Estimated by a model fitted to DFT

| crystal | symmetry | system | method | remark | result |
|---|---|---|---|---|---|
| monoclinic HfO<sub>2</sub> | - | Br substitutional on O next to a Lu substitutional on Hf (Br<sub>O</sub>–Lu<sub>Hf</sub>) | ML-DFT-HSE06 | - | binding energy (Br<sub>O</sub><sup>+</sup> + Lu<sub>Hf</sub><sup>-</sup> ⇌ (Br<sub>O</sub>–Lu<sub>Hf</sub>)<sup>0</sup>, positive = bound) 0.48 eV |
| 4H-SiC | P6<sub>3</sub>mc | B substitutional on C next to a Mg substitutional on Si (B<sub>C</sub>–Mg<sub>Si</sub>) | estimated DFT-HSE06 | - | binding energy (neutral pair from neutral constituents, positive = bound) 1.4 eV |
| ZnS | F-43m | La migration by the interstitial mechanism, zinc-blende, charge +3 | ML-DFT-r2SCAN | - | migration barrier 1.36 eV |
| alpha-quartz SiO<sub>2</sub> | - | Mg substitutional on Si next to a Na interstitial (Mg<sub>Si</sub>–Na<sub>i</sub>) | ML-predicted DFT-HSE06 | shallow levels aren't counted | transition level ε(0/-) measured from the VBM 2.1 eV |